1. FeB4–GaN(000-1) interface: ML-r²SCAN with HSE06 band edges (remark: this method failed a lab check) Schottky barrier height for electrons 0.06 eV
2. PtGa2–GaN(10-10) interface: ML-r²SCAN with HSE06 band edges (remark: this method failed a lab check) Schottky barrier height for electrons 1.23 eV
3. Ho–GaN(0001) interface: ML-r²SCAN with HSE06 band edges (remark: this method failed a lab check; 4f levels left out) Schottky barrier height for electrons 1.10 eV
4. RhTe–AlN(0001) interface: ML-r²SCAN with HSE06 band edges (remark: this method failed a lab check) Schottky barrier height for electrons 1.82 eV
5. ScAs–F-terminated diamond(001) interface: ML-r²SCAN with HSE06 band edges (remark: this method failed a lab check) Schottky barrier height for electrons 0.78 eV
6. TiNi2Ga–SiGe(110) interface: ML-r²SCAN with HSE06 band edges (remark: this method failed a lab check) Schottky barrier height for electrons 0.55 eV
7. YIr2 on InAlP2(110): ML-r²SCAN with HSE06 band edges (remark: this method failed a lab check) Schottky barrier height for electrons 0.94 eV
8. WRh3 on O-terminated diamond(001): ML-r²SCAN with HSE06 band edges (remark: this method failed a lab check) Schottky barrier height for electrons 3.22 eV
9. NbNi3 on GaN(0001): ML-r²SCAN with HSE06 band edges (remark: this method failed a lab check) Schottky barrier height for electrons 1.04 eV
10. Nb3Au–Ge(110) interface: ML-r²SCAN with HSE06 band edges (remark: this method failed a lab check) Schottky barrier height for electrons 0.53 eV
11. NiSb2–AlN(0001) interface: ML-r²SCAN with HSE06 band edges (remark: this method failed a lab check) Schottky barrier height for electrons 2.20 eV
12. TaMoN–InP(001) interface: ML-r²SCAN with HSE06 band edges (remark: this method failed a lab check) Schottky barrier height for electrons 0.30 eV
13. MgPd–AlN(10-10) interface: ML-r²SCAN with HSE06 band edges (remark: this method failed a lab check) Schottky barrier height for electrons 2.86 eV
14. Hf5Sn3–In2AsP(001) interface: ML-r²SCAN with HSE06 band edges (remark: this method failed a lab check) Schottky barrier height for electrons -0.03 eV
15. TiCo2Ga–Ge(110) interface: ML-r²SCAN with HSE06 band edges (remark: this method failed a lab check) Schottky barrier height for electrons 0.44 eV
16. MgCu2–AlGaAs2(110) interface: ML-r²SCAN with HSE06 band edges (remark: this method failed a lab check) Schottky barrier height for electrons 0.86 eV
17. CuAl2 on Ge(001): ML-r²SCAN with HSE06 band edges (remark: this method failed a lab check) Schottky barrier height for electrons 0.57 eV
18. NbSi2–β-Ga2O3(100) interface: ML-r²SCAN with HSE06 band edges (remark: this method failed a lab check) Schottky barrier height for electrons 0.41 eV
19. LaB6 on AlGaN2(0001): ML-r²SCAN with HSE06 band edges (remark: this method failed a lab check) Schottky barrier height for electrons 0.72 eV
20. CoGa3–AlGaN2(0001) interface: ML-r²SCAN with HSE06 band edges (remark: this method failed a lab check) Schottky barrier height for electrons 1.72 eV
21. Al–ZnO(10-10) interface: ML-r²SCAN with HSE06 band edges (remark: this method failed a lab check) Schottky barrier height for electrons -0.45 eV
22. HfRu–Si(001) interface, with In segregated at the interface: ML-r²SCAN with HSE06 band edges (remark: this method failed a lab check) Schottky barrier height for electrons 0.42 eV
23. RuZn3–GaN(0001) interface: ML-r²SCAN with HSE06 band edges (remark: this method failed a lab check) Schottky barrier height for electrons 1.20 eV
24. ZrNi–6H-SiC(0001) interface: ML-r²SCAN with HSE06 band edges (remark: this method failed a lab check) Schottky barrier height for electrons 0.88 eV